Formula; Symmetry; Functional; Conduction-band effective mass [m_0]
Ca3Li2NpS6; C2/m; ML-r²SCAN; 8.9